Q: What does ML-r2SCAN meta-GGA give for the neutral Te vacancy in tetragonal AsGeSiTeZr₂ in P4/nmm, #129 (Te-rich)?
A: The defect formation energy is 2.8 eV.

Q: What does ML-r2SCAN+rVV10 give for the neutral Te vacancy in trigonal GeNd₂Te₃Y₂ in P3̄m1, #164 (Te-rich)?
A: The defect formation energy is 4.3 eV.

Q: What does ML-DFT-LDA give for the neutral O vacancy in rhombohedral GaMg₂O₆Ta in R3, #146 (O-rich)?
A: The defect formation energy is 5.9 eV.

Q: What does ML-r2SCAN meta-GGA give for the neutral Ge vacancy in tetragonal BaGa₃Ge in I4mm, #107 (Ge-rich)?
A: The defect formation energy is 1.1 eV.

Q: What does ML-r2SCAN meta-GGA give for the neutral Si vacancy in triclinic Co₆Si₅Zr₃ in P1, #1 (Si-rich)?
A: The defect formation energy is 3.2 eV.

Task: estimate the ML-r2SCAN+rVV10 result for the neutral Te vacancy in rhombohedral BiTe₃Y in R3m, #160 (Te-rich).
Answer: defect formation energy 2.2 eV

Q: What does ML-r2SCAN meta-GGA give for the neutral Cl vacancy in triclinic Ca₇Cl₂₄Os₄Sb₅ in P1, #1 (Cl-rich)?
A: The defect formation energy is 3.0 eV.

Q: What does ML-r2SCAN meta-GGA give for a neutral As vacancy in AlAs in F-43m (As-rich)?
A: The defect formation energy is 4.7 eV.

Task: estimate the ML-r2SCAN+rVV10 result for a neutral O vacancy in C4H12N2O13Si6 in C2/c (O-rich).
Answer: defect formation energy 4.6 eV

Task: estimate the ML-r2SCAN meta-GGA result for a neutral Sr vacancy in Sr2Au3Al5 in Ibam (Sr-rich).
Answer: defect formation energy 3.5 eV

Task: estimate the ML-r2SCAN+rVV10 result for the neutral S vacancy in monoclinic Ca₄GeS₅ in Cm, #8 (S-rich).
Answer: defect formation energy 4.0 eV

Task: estimate the ML-r2SCAN meta-GGA result for the neutral Au vacancy in trigonal Au₂BaKSb₂ in P3̄m1, #164 (Au-rich).
Answer: defect formation energy 1.0 eV